1. (Si0.59Ti0.28Ge0.13)O2 glass: ML-r2SCAN with HSE06's shift (remark: a learned potential made the glass; this method failed a lab check) predicted Tauc-plot optical bandgap 4.83 eV
2. Ge-doped SiO2 glass (19 cation % Ge): ML-r2SCAN with HSE06's shift (remark: a learned potential made the glass; this method failed a lab check) predicted Tauc-plot optical bandgap 6.22 eV
3. amorphous Si14Se57Ge29: ML-r2SCAN with HSE06's shift (remark: a learned potential made the glass; this method failed a lab check) predicted Tauc-plot optical bandgap 1.49 eV
4. amorphous Ga25Ge19S56: ML-r2SCAN with HSE06's shift (remark: a learned potential made the glass; this method failed a lab check) predicted Tauc-plot optical bandgap 1.78 eV
5. (Ti0.58Ge0.42)O2 glass: ML-r2SCAN with HSE06's shift (remark: a learned potential made the glass; this method failed a lab check) predicted Tauc-plot optical bandgap 4.33 eV
6. Sb-Se-S glass (33 at.% Se and 17 at.% S, balance Sb): ML-r2SCAN with HSE06's shift (remark: a learned potential made the glass; this method failed a lab check) predicted Tauc-plot optical bandgap 0.95 eV
7. Ge-S-Te-As glass (27 at.% S, 27 at.% Te and 5 at.% As, balance Ge): ML-r2SCAN with HSE06's shift (remark: a learned potential made the glass; this method failed a lab check) predicted Tauc-plot optical bandgap 0.71 eV
8. amorphous N88Y12 oxide: ML-r2SCAN with HSE06's shift (remark: a learned potential made the glass; this method failed a lab check) predicted Tauc-plot optical bandgap 4.53 eV
9. amorphous Si52As48 oxide: ML-r2SCAN with HSE06's shift (remark: a learned potential made the glass; this method failed a lab check) predicted Tauc-plot optical bandgap 5.36 eV
10. Se-Sr glass (6 at.% Sr, balance Se): ML-r2SCAN with HSE06's shift (remark: a learned potential made the glass; this method failed a lab check) predicted Tauc-plot optical bandgap 1.47 eV
11. Ti-Ge glass (13 at.% Ge, balance Ti): ML-r2SCAN with HSE06's shift (remark: a learned potential made the glass; this method failed a lab check) predicted Tauc-plot optical bandgap 2.85 eV
12. Si20Y11.4Sr4.7La3.1O49.9N11 glass: ML-r2SCAN with HSE06's shift (remark: a learned potential made the glass; this method failed a lab check) predicted Tauc-plot optical bandgap 4.95 eV
13. gallium silicon tin tungsten oxide glass (Ga0.48Si0.25Sn0.2W0.07O1.83): ML-r2SCAN with HSE06's shift (remark: a learned potential made the glass; this method failed a lab check) predicted Tauc-plot optical bandgap 3.89 eV
14. Se-S-Ga-Sn glass (24 at.% S, 18 at.% Ga and 9 at.% Sn, balance Se): ML-r2SCAN with HSE06's shift (remark: a learned potential made the glass; this method failed a lab check) predicted Tauc-plot optical bandgap 1.25 eV
15. Hf-Sr-O glass (cation ratio Hf:Sr = 83:17): ML-r2SCAN with HSE06's shift (remark: a learned potential made the glass; this method failed a lab check) predicted Tauc-plot optical bandgap 5.54 eV
16. Se-Sb-Ge glass (27 at.% Sb and 24 at.% Ge, balance Se): ML-r2SCAN with HSE06's shift (remark: a learned potential made the glass; this method failed a lab check) predicted Tauc-plot optical bandgap 0.85 eV